Properties predicted by machine learning for real and hypothetical materials (not simulated directly):

Calculations on the (001) surface of Y3MnB4 (Pmmm) with ML-r2SCAN yield a surface energy of 1.02 J/m².

Calculations on the (001) facet of Hf$_{2}$ZrZnTe$_{2}$Pt$_{15}$ (#123) with ML-r2SCAN yield a surface energy of 0.24 J/m².

With ML-r2SCAN, we obtain for the (001) surface of Rb2PuSc2Ge2HCl14 (P-1) a surface energy of 0.09 J/m².

Calculations on the (210) facet of CuPt$_{3}$Mg$_{2}$Si$_{4}$ (#115) with ML-r2SCAN yield a surface energy of 1.20 J/m².

Calculations on the (31-1) facet of Ni$_{2}$Mg$_{3}$Y$_{3}$ (#12) with ML-r2SCAN yield a surface energy of 1.01 J/m².

Calculations on the (0001) facet of Pb$_{3}$K$_{2}$I$_{8}$ (#166) with ML-r2SCAN+rVV10 yield a surface energy of 0.13 J/m².

With ML-r2SCAN, we obtain for the (100) surface of Ga2Sb2Te5 (C2/m) a surface energy of 0.08 J/m².

With ML-r2SCAN, we obtain for the (101) facet of Sn$_{4}$Cu$_{4}$Mo$_{5}$ (#87) a surface energy of 1.40 J/m².

Calculations on the (102) facet of Ti$_{3}$Cr$_{2}$Sc$_{3}$Co$_{4}$O$_{16}$ (#3) with ML-r2SCAN yield a surface energy of 1.42 J/m².

With ML-r2SCAN+rVV10, we obtain for the (130) facet of PtBa$_{2}$As$_{2}$ (#12) a surface energy of 0.70 J/m².

Calculations on the (001) facet of Zn$_{3}$Si (#59) with ML-RPBE yield a surface energy of 0.32 J/m².

With ML-r2SCAN, we obtain for the (021) surface of SrCa2IBr2F3 (P21/c) a surface energy of 0.30 J/m².

With ML-r2SCAN, we obtain for the (010) facet of OsSnIr$_{5}$RhSc (#44) a surface energy of 2.18 J/m².

With ML-r2SCAN+rVV10, we obtain for the (001) facet of MgAg$_{2}$GeSe$_{4}$ (#7) a surface energy of 0.42 J/m².

Calculations on the (110) facet of Ga$_{35}$AsN$_{36}$ (#8) with ML-r2SCAN yield a surface energy of 1.57 J/m².

Calculations on the (10-11) surface of Fe7BeSi3 (R3m) with ML-PBEsol yield a surface energy of 2.71 J/m².

With ML-r2SCAN, we obtain for the (10-2) facet of In$_{2}$Ga$_{3}$As$_{5}$ (#5) a surface energy of 0.65 J/m².

Calculations on the (110) facet of ZnSr$_{3}$Se$_{4}$ (#215) with ML-r2SCAN yield a surface energy of 0.38 J/m².

Calculations on the (110) surface of TiNiSn (Cmmm) with ML-r2SCAN yield a surface energy of 1.57 J/m².

With ML-r2SCAN+rVV10, we obtain for the (011) facet of Ag$_{4}$Yb$_{3}$Sb$_{4}$ (#71) a surface energy of 0.87 J/m².

Calculations on the (11-22) surface of NiRh2Sb3 (P63/mcm) with ML-PBEsol yield a surface energy of 1.07 J/m².

With ML-r2SCAN+rVV10, we obtain for the (221) facet of Al$_{2}$Sr$_{3}$P$_{4}$ (#15) a surface energy of 0.79 J/m².

Calculations on the (10-13) facet of AlInTi (#194) with ML-r2SCAN yield a surface energy of 1.12 J/m².

With ML-r2SCAN+rVV10, we obtain for the (120) facet of W$_{3}$Cr$_{2}$Mn$_{6}$Mg$_{4}$S$_{20}$ (#26) a surface energy of 0.86 J/m².

Calculations on the (10-1) facet of BiIn$_{3}$Te (#11) with ML-r2SCAN+rVV10 yield a surface energy of 0.36 J/m².

With ML-r2SCAN, we obtain for the (100) facet of Ir$_{5}$V$_{4}$Ti (#123) a surface energy of 2.84 J/m².

Calculations on the (112) facet of CaRbK$_{2}$H$_{5}$ (#107) with ML-r2SCAN+rVV10 yield a surface energy of 0.37 J/m².

With ML-r2SCAN, we obtain for the (11-22) surface of TmGaSi (P-6m2) a surface energy of 0.90 J/m².

With ML-r2SCAN, we obtain for the (001) surface of La3Sc8TaS18 (Cmcm) a surface energy of 0.70 J/m².

Calculations on the (001) facet of Hf$_{3}$GeSi$_{5}$ (#63) with ML-r2SCAN yield a surface energy of 1.47 J/m².

With ML-r2SCAN+rVV10, we obtain for the (10-1) facet of Sc$_{3}$Cl$_{2}$Se$_{2}$ (#12) a surface energy of 0.42 J/m².

With ML-r2SCAN+rVV10, we obtain for the (100) surface of BiAsS2 (Cmcm) a surface energy of 0.30 J/m².